Estimated by a model fitted to DFT

crystal & functional & ideal work of separation [J/m²] \\
\hline
P21/m HfTe3(001) on Im-3m V(110) & surrogate r2SCAN+rVV10 & 2.32 \\
Pm-3m Ni3Si(111) on P63/mmc Zr(0001) & surrogate r2SCAN+rVV10 & 4.5 \\
molybdenum disilicide (001)/tetragonal yttrium disilicide (101) interface & surrogate r2SCAN+rVV10 & 2.53 \\
TmNiSb(100)/potassium magnesium fluoride (100) interface & surrogate r2SCAN+rVV10 & 0.72 \\